compound  symmetry  system  method  remark  result
orthorhombic Zn₂Pt₄Ga₃ intermetallic  Cmce, #64  -  ML-r²SCAN  -  resistivity ρ at 300 K 24 μΩ-cm
BaSn₀.₅Ti₀.₅O₃/CaZrO₃ grown on LaGaO₃(001)  -  -  an ML model of a dielectric-dependent hybrid+SOC  this method failed a lab check  valence band offset Ev(first layer) − Ev(second layer) 0.0 eV
Ta3Si  I-4  (110) surface  ML-r²SCAN  -  workfunction 3.8 eV
rhombohedral calcium bismuth telluride (Ca₃Bi₂Te₆)  R3̄m, #166  (0001) face  ML-r²SCAN  -  ionization potential 5.8 eV
YScO₃/K₀.₅Na₀.₅SbO₃ grown on SrTiO₃(001)  -  -  an ML model of a dielectric-dependent hybrid+SOC  this method failed a lab check  valence band offset Ev(first layer) − Ev(second layer) 0.6 eV
TiGe₂ (001) [Fddd] deposited on SnF₄ (001) [I4/mmm]  -  -  ML-r2SCAN+rVV10 with HSE06 band edges  this method failed a lab check  electron Schottky barrier 0.0 eV
monoclinic Mn₄B₃C  Pm, #6  (105̄) face  ML-r²SCAN  -  workfunction 4.7 eV
amorphous Ta₀.₆₅Ge₀.₁₈Ti₀.₁₇O₂.₃₂₅  -  -  ML-r2SCAN+rVV10  a learned potential made the glass  volumetric mass density 6.4 g/cm^3
trigonal Sc₅CrSbIr₂Pd₆  P3̄m1, #164  -  ML-r²SCAN  -  bulk modulus K 144 GPa
Ta₃N₅ (110) [Cmcm]/Ga₂O₃ (011̄2) [R3̄c] interface  -  -  ML-r2SCAN+rVV10 with HSE06 band edges  -  valence band offset Ev(film) − Ev(substrate) 2.1 eV
CaCO₃ (101̄4) [R3̄c]/AlNbO₄ (110) [C2/m] interface  -  -  ML-r2SCAN+rVV10 with HSE06 band edges  -  valence band offset Ev(film) − Ev(substrate) 0.2 eV
rhombohedral strontium scandium oxide (SrSc₂O)  R3̄m, #166  (011̄2) face  ML-RPBE  -  DFT-RPBE adsorption energy E_ads of N -2.5 eV
GeO₂ (110) [P4₂/mnm]/BiSe₂ (100) [C2/m] interface  -  -  ML-r2SCAN+rVV10 with HSE06 band edges  -  valence band offset Ev(film) − Ev(substrate) -2.8 eV
WFeLa  P-62m  -  ML-r²SCAN  -  bulk modulus K 92 GPa
Nb (110) in contact with lithium metasilicate-type Li₂SiO₃ (100)  -  -  ML-r2SCAN+rVV10 with HSE06 band edges  -  electron Schottky barrier 2.1 eV
amorphous SiAlOxNy (Si:Al = 88:12, O:N = 90:10)  -  -  ML-r2SCAN with HSE06's shift  a learned potential made the glass; this method failed a lab check  estimated Eg (Tauc) 6.5 eV
orthorhombic Zr₃NiBi₇ intermetallic  Pnma, #62  -  ML-HSE  -  estimated E_gap 0.0 eV
monoclinic SnSrGe₂S₆  C2/c, #15  at 300 K  ML-r2SCAN+rVV10  -  monoisotopic lattice thermal conductivity 0.9 W m⁻¹ K⁻¹
V4Be2C5  R-3m  -  ML-r²SCAN  -  αV/3 at 300 K 7 ppm/K
zincblende cobalt mononitride  -  neutral cobalt vacancy, Co-rich  ML-r²SCAN  -  E_f 2.5 eV
ScRhIn2  I4/mmm  -  ML-r²SCAN  -  ħω_p 4.4 eV
amorphous SiCaBOxNy (Si:Ca:B = 80:14:6, O:N = 65:35)  -  -  ML-r2SCAN+rVV10  a learned potential made the glass  volumetric mass density 2.6 g/cm^3
monoclinic magnesium scandium osmium oxide (Mg₂ScOsO₆)  P2₁/c, #14  at 300 K  ML-r²SCAN  -  monoisotopic lattice thermal conductivity 5 W m⁻¹ K⁻¹
rhombohedral GaCdPS  R3m, #160  silicon at the gallium position, in the growth that favours it most  ML-r2SCAN with HSE06 band edges  further charges may be stable  defect formation energy at mid-gap 0.0 eV
hexagonal NiZr₂Hf₂Ge₂Te  P6₃mc, #186  -  ML-r²SCAN  -  elastic shear modulus 68 GPa
cubic NiMnRhIr intermetallic  F4̄3m, #216  -  ML-r²SCAN  -  ħω_p 4.3 eV
triclinic Zn₂Al₂AsPSe₂  P1̄, #2  (011̄) face  ML-r²SCAN  -  ionization potential 5.8 eV
monoclinic ordered Mg₀.₇₅Cd₀.₂₅Rh₂S₄  P2, #3  (112̄) face  ML-r²SCAN  -  surface energy 1.0 J/m²
monoclinic silver tin telluride (Ag₂SnTe₂)  C2/c, #15  -  ML-r2SCAN+rVV10  -  hole mass 0.25 m0
Mg3HgS4  P-43m  Li on Hg's site, in the growth that favours it most  ML-r2SCAN with HSE06 band edges  further charges may be stable  defect formation energy at mid-gap 0.5 eV
tetragonal lanthanum manganese nitride (La₂MnN₂)  I4/mmm, #139  -  ML-r2SCAN, quasi-harmonic to first order  -  r²SCAN orientation-averaged coefficient of linear thermal expansion at 300 K 9 ppm/K
Sb₂Se₃ (100) [Pnma]/BeO₂H₂ (001) [P2₁2₁2₁] interface  -  -  ML-r2SCAN+rVV10 with HSE06 band edges  -  valence band offset Ev(film) − Ev(substrate) 3.1 eV